{"formula": "NaSr2PTe", "sg": "P21/c", "case": "neutral Te vacancy, Te-rich", "xc": "ML-r²SCAN+rVV10", "E_f [eV]": 4.54}
{"formula": "ZrNb3C4", "sg": "Pm-3m", "case": "(110) surface", "xc": "ML-r2SCAN", "surface energy γ [J/m²]": 2.18}